ML-r²SCAN+rVV10 with HSE06 band edges gives Pnma Pd3B(001) on Pnma LaGaO3(001), fit 2 (remark: this method failed a lab check) an electron Schottky barrier of 2.3 eV.
ML-r²SCAN+rVV10 with HSE06 band edges predicts that rhombohedral MoS₂(0001) covered by ThSe(100) (remark: this method failed a lab check) has an electron Schottky barrier of 0.4 eV.
ML-r²SCAN+rVV10 with HSE06 band edges predicts that AlGaN₂(100) [wurtzite (11-20)] covered by YMg(110) (remark: this method failed a lab check) has an electron Schottky barrier of 1.9 eV.
ML-r²SCAN+rVV10 with HSE06 band edges gives AlGa₃N₄(010) [wurtzite (11-20)] covered by NbP(001) (remark: this method failed a lab check) an electron Schottky barrier of 1.4 eV.
ML-r²SCAN+rVV10 with HSE06 band edges gives cubic C(100) covered by Ru₄Si₃(010) (remark: this method failed a lab check) an electron Schottky barrier of 4.4 eV.
ML-r²SCAN+rVV10 with HSE06 band edges predicts that P21/m NbSe3(001) on R-3c TeO3(11-20), fit 2 (remark: this method failed a lab check) has an electron Schottky barrier of -0.2 eV.
ML-r²SCAN+rVV10 with HSE06 band edges gives MgO₂H₂(0001) covered by Au(100), fit 2 (remark: this method failed a lab check) an electron Schottky barrier of 5.2 eV.
ML-r²SCAN+rVV10 with HSE06 band edges predicts that AgInTe₂(110) covered by hexagonal NbN(101̄0), fit 2 (remark: this method failed a lab check) has an electron Schottky barrier of 0.4 eV.
ML-r²SCAN+rVV10 with HSE06 band edges gives SiO₂(101) (P4₁2₁2) covered by PdSi(011) (remark: this method failed a lab check) an electron Schottky barrier of 3.1 eV.
ML-r²SCAN+rVV10 with HSE06 band edges gives NaMgF₃(001) covered by Cu(110) (remark: this method failed a lab check) an electron Schottky barrier of 3.3 eV.
ML-r²SCAN+rVV10 with HSE06 band edges gives GaAsO₄(011̄2) covered by YGa₂(101̄1) (remark: this method failed a lab check) an electron Schottky barrier of 0.8 eV.
ML-r²SCAN+rVV10 with HSE06 band edges gives Fm-3m Cu(111) on Fd-3m CoCr2O4(111) (remark: this method failed a lab check) an electron Schottky barrier of 2.1 eV.
ML-r²SCAN+rVV10 with HSE06 band edges predicts that CaSe(100) covered by TiTc(110) (remark: this method failed a lab check) has an electron Schottky barrier of 0.4 eV.
ML-r²SCAN+rVV10 with HSE06 band edges gives CaO(100) covered by YGa₂(101̄1) (remark: this method failed a lab check) an electron Schottky barrier of 1.9 eV.
ML-r²SCAN+rVV10 with HSE06 band edges gives hexagonal BN(0001) covered by FeNi₃(100) (remark: this method failed a lab check) an electron Schottky barrier of 2.3 eV.
ML-r²SCAN+rVV10 with HSE06 band edges predicts that P213 CoSi(110) on Cmc21 Ge2ON2(110), fit 2 (remark: this method failed a lab check) has an electron Schottky barrier of 1.5 eV.
ML-r²SCAN+rVV10 with HSE06 band edges gives KDyS₂(101̄4) covered by Al(110) (remark: this method failed a lab check; 4f levels left out) an electron Schottky barrier of 0.7 eV.
ML-r²SCAN+rVV10 with HSE06 band edges gives OsP₂(101) covered by RuAl(110), fit 2 (remark: this method failed a lab check) an electron Schottky barrier of 0.6 eV.
ML-r²SCAN+rVV10 with HSE06 band edges gives CdSnP₂(100) covered by ZrPtGe(100) (remark: this method failed a lab check) an electron Schottky barrier of 0.4 eV.
ML-r²SCAN+rVV10 with HSE06 band edges predicts that KLuS₂(101̄4) covered by LaRh(010) (remark: this method failed a lab check) has an electron Schottky barrier of 0.6 eV.
ML-r²SCAN+rVV10 with HSE06 band edges gives Im-3m Ta(100) on P-62m NaO(10-10) (remark: this method failed a lab check) an electron Schottky barrier of 1.2 eV.
ML-r²SCAN+rVV10 with HSE06 band edges predicts that TiCoSb(110) covered by Nb₅Te₄(110) (remark: this method failed a lab check) has an electron Schottky barrier of 0.7 eV.
ML-r²SCAN+rVV10 with HSE06 band edges predicts that Ba₂NF(0001) covered by Ni₂Si(100) (remark: this method failed a lab check) has an electron Schottky barrier of 1.5 eV.
ML-r²SCAN+rVV10 with HSE06 band edges gives Fm-3m Ag(111) on Pnnm CaCl2(100) (remark: this method failed a lab check) an electron Schottky barrier of 2.9 eV.
ML-r²SCAN+rVV10 with HSE06 band edges predicts that SnSe(100) (Pnma) covered by HoRh(111) (remark: this method failed a lab check; 4f levels left out) has an electron Schottky barrier of 0.1 eV.
ML-r²SCAN+rVV10 with HSE06 band edges predicts that MgO(100) covered by hexagonal Co(0001), fit 2 (remark: this method failed a lab check) has an electron Schottky barrier of 3.6 eV.
ML-r²SCAN+rVV10 with HSE06 band edges predicts that ZnGeO₃(0001) covered by HfSiS(001) (remark: this method failed a lab check) has an electron Schottky barrier of 2.2 eV.
ML-r²SCAN+rVV10 with HSE06 band edges gives Zn₃Mo₂O₉(102̄) covered by CuAu₃(111) (remark: this method failed a lab check) an electron Schottky barrier of 1.8 eV.
ML-r²SCAN+rVV10 with HSE06 band edges gives BeO(112̄0) covered by Sb₂Te(0001) (remark: this method failed a lab check) an electron Schottky barrier of 5.3 eV.
ML-r²SCAN+rVV10 with HSE06 band edges gives Lu₂Ti₂O₇(100) covered by YCo₅(101̄0) (remark: this method failed a lab check) an electron Schottky barrier of 0.6 eV.
ML-r²SCAN+rVV10 with HSE06 band edges predicts that PbS(100) covered by RuB₂(110), fit 3 (remark: this method failed a lab check) has an electron Schottky barrier of -0.1 eV.
ML-r²SCAN+rVV10 with HSE06 band edges gives SiO₂(110) (I4̄2d) covered by CoSi(100) (remark: this method failed a lab check) an electron Schottky barrier of 3.6 eV.